Approximate values from a learned model for known or invented materials (not simulated directly)

ML-r2SCAN meta-GGA run on a-Si0.45Mg0.3Sr0.25O1.45 (remark: a learned potential made the glass) finished: energy of formation (E_form) = -3.07 eV/atom
ML-r2SCAN meta-GGA run on amorphous Si80Y20 oxynitride with 8% N (remark: a learned potential made the glass) finished: energy of formation (E_form) = -2.89 eV/atom
ML-r2SCAN meta-GGA run on a-Al0.44Ge0.32La0.24O1.66 (remark: a learned potential made the glass) finished: energy of formation (E_form) = -2.95 eV/atom
ML-r²SCAN+D3 run on a-S0.63Se0.3Ge0.07 (remark: a learned potential made the glass) finished: energy of formation (E_form) = 0.01 eV/atom
ML-r²SCAN+D3 run on a-Te0.44As0.24Ga0.17Se0.15 (remark: a learned potential made the glass) finished: energy of formation (E_form) = -0.11 eV/atom
ML-r²SCAN+D3 run on a-S0.73Ge0.12Ga0.11Si0.04 (remark: a learned potential made the glass) finished: energy of formation (E_form) = -0.31 eV/atom
ML-r²SCAN+D3 run on a-Te0.53Se0.32Si0.15 (remark: a learned potential made the glass) finished: energy of formation (E_form) = -0.07 eV/atom
ML-r2SCAN meta-GGA run on amorphous lanthanum silicon tantalum oxynitride (La0.42Si0.39Ta0.19O1.063N0.548) (remark: a learned potential made the glass) finished: energy of formation (E_form) = -2.61 eV/atom
ML-r2SCAN meta-GGA run on amorphous Si51Sc34Al15 oxide (remark: a learned potential made the glass) finished: energy of formation (E_form) = -3.18 eV/atom
ML-r2SCAN meta-GGA run on amorphous lanthanum silicon magnesium titanium oxynitride (La0.35Si0.34Mg0.25Ti0.06O1.145N0.286) (remark: a learned potential made the glass) finished: energy of formation (E_form) = -2.85 eV/atom
ML-r2SCAN meta-GGA run on a-Ge0.63Ta0.37O2.19 (remark: a learned potential made the glass) finished: energy of formation (E_form) = -2.44 eV/atom
ML-r2SCAN meta-GGA run on amorphous Al40.5Si37.5Ta12Y10 oxynitride with 21% N (remark: a learned potential made the glass) finished: energy of formation (E_form) = -2.64 eV/atom
ML-r2SCAN meta-GGA run on a-Mg0.52Si0.31Al0.17O1.4 (remark: a learned potential made the glass) finished: energy of formation (E_form) = -2.96 eV/atom
ML-r2SCAN meta-GGA run on amorphous Si55La34Al11 oxide (remark: a learned potential made the glass) finished: energy of formation (E_form) = -3.25 eV/atom
ML-r2SCAN meta-GGA run on a-Si0.57Y0.43O1.78 (remark: a learned potential made the glass) finished: energy of formation (E_form) = -3.30 eV/atom
ML-r2SCAN meta-GGA run on amorphous Y50Si43Al7 oxynitride with 40% N (remark: a learned potential made the glass) finished: energy of formation (E_form) = -2.60 eV/atom
ML-r2SCAN meta-GGA run on amorphous Al64Mg20Si16 oxide (remark: a learned potential made the glass) finished: energy of formation (E_form) = -3.05 eV/atom
ML-r2SCAN meta-GGA run on amorphous Al48Si30Y22 oxynitride with 5% N (remark: a learned potential made the glass) finished: energy of formation (E_form) = -3.11 eV/atom
ML-r²SCAN+D3 run on a-Se0.52Te0.36As0.12 (remark: a learned potential made the glass) finished: energy of formation (E_form) = 0.06 eV/atom
ML-r²SCAN+D3 run on amorphous As31Te69 (remark: a learned potential made the glass) finished: energy of formation (E_form) = 0.12 eV/atom
ML-r2SCAN meta-GGA run on amorphous Sb91La9 oxide (remark: a learned potential made the glass) finished: energy of formation (E_form) = -1.90 eV/atom
ML-r2SCAN meta-GGA run on amorphous Al55As27Sc18 oxide (remark: a learned potential made the glass) finished: energy of formation (E_form) = -2.90 eV/atom
ML-r²SCAN+D3 run on a-Se0.56Sb0.35Si0.05Te0.04 (remark: a learned potential made the glass) finished: energy of formation (E_form) = -0.22 eV/atom
ML-r²SCAN+D3 run on a-Sb0.73Ge0.13As0.07Se0.07 (remark: a learned potential made the glass) finished: energy of formation (E_form) = 0.02 eV/atom